Output of a DFT surrogate for known or invented materials (not calculations):

ML-r²SCAN run on ScCo2B6 (space group Immm) finished: absorption cross section per unit volume of a small sphere in water from 400 to 700 nm = 14.8 μm²/μm³
ML-r²SCAN run on TiTa2Mo6 (space group P4/mbm) finished: absorption cross section per unit volume of a small sphere in water from 400 to 700 nm = 10.9 μm²/μm³
ML-r²SCAN run on Ba₂Ca₂In₆Ge₃Au₈ (space group #189) finished: absorption cross section per unit volume of a small sphere in water from 400 to 700 nm = 18.3 μm²/μm³
ML-r²SCAN run on PtCoMn₂Ti₂Mg₂ (space group #216) finished: absorption cross section per unit volume of a small sphere in water from 400 to 700 nm = 14.5 μm²/μm³
ML-r²SCAN run on AuNiSc₂ (space group #225) finished: absorption cross section per unit volume of a small sphere in water from 400 to 700 nm = 23.0 μm²/μm³
ML-r²SCAN run on Pt₅NiHf₂ (space group #55) finished: absorption cross section per unit volume of a small sphere in water from 400 to 700 nm = 6.96 μm²/μm³
ML-r²SCAN run on Hf4AlInC2 (space group P-6m2) finished: absorption cross section per unit volume of a small sphere in water from 400 to 700 nm = 15.1 μm²/μm³
ML-r²SCAN run on Al₄CuFe₂ (space group #139) finished: absorption cross section per unit volume of a small sphere in water from 400 to 700 nm = 15.4 μm²/μm³
ML-r²SCAN run on Y₆Ga₂SiNi₅ (space group #71) finished: absorption cross section per unit volume of a small sphere in water from 400 to 700 nm = 18.3 μm²/μm³
ML-r²SCAN run on Ni₁₆Cu₄In₂TaYb (space group #8) finished: absorption cross section per unit volume of a small sphere in water from 400 to 700 nm = 16.7 μm²/μm³
ML-r²SCAN run on IrMoP₂ (space group #194) finished: absorption cross section per unit volume of a small sphere in water from 400 to 700 nm = 10.4 μm²/μm³
ML-r²SCAN run on Nb₄BaC₆ (space group #63) finished: absorption cross section per unit volume of a small sphere in water from 400 to 700 nm = 13.3 μm²/μm³
ML-r²SCAN run on Ba2IrNiGa4 (space group Amm2) finished: absorption cross section per unit volume of a small sphere in water from 400 to 700 nm = 24.0 μm²/μm³
ML-r²SCAN run on CuSb₂Zr₄ (space group #13) finished: absorption cross section per unit volume of a small sphere in water from 400 to 700 nm = 14.3 μm²/μm³
ML-r²SCAN run on Y2Ag4Zn3 (space group Fmmm) finished: absorption cross section per unit volume of a small sphere in water from 400 to 700 nm = 23.8 μm²/μm³
ML-r²SCAN run on AgAs (space group #187) finished: absorption cross section per unit volume of a small sphere in water from 400 to 700 nm = 19.1 μm²/μm³
ML-r²SCAN run on Ga₂Rh₂Li (space group #70) finished: absorption cross section per unit volume of a small sphere in water from 400 to 700 nm = 18.0 μm²/μm³
ML-r²SCAN run on Rh₂Ni₆Ti₉Sr (space group #51) finished: absorption cross section per unit volume of a small sphere in water from 400 to 700 nm = 13.3 μm²/μm³
ML-r²SCAN run on Ba2ZnAl6 (space group C2/m) finished: absorption cross section per unit volume of a small sphere in water from 400 to 700 nm = 11.8 μm²/μm³
ML-r²SCAN run on AuNiLaSi₂ (space group #137) finished: absorption cross section per unit volume of a small sphere in water from 400 to 700 nm = 15.9 μm²/μm³
ML-r²SCAN+rVV10 run on Bi₂Ba₆NI (space group #225) finished: absorption cross section per unit volume of a small sphere in water from 400 to 700 nm = 9.3 μm²/μm³
ML-r²SCAN run on CrFe8Ni9Ru3W3 (space group P3m1) finished: absorption cross section per unit volume of a small sphere in water from 400 to 700 nm = 9.6 μm²/μm³
ML-r²SCAN run on Al₄Pt₃Sr₂Si₂ (space group #65) finished: absorption cross section per unit volume of a small sphere in water from 400 to 700 nm = 27.9 μm²/μm³
ML-r²SCAN run on CuSn₂O₆ (space group #136) finished: absorption cross section per unit volume of a small sphere in water from 400 to 700 nm = 17.6 μm²/μm³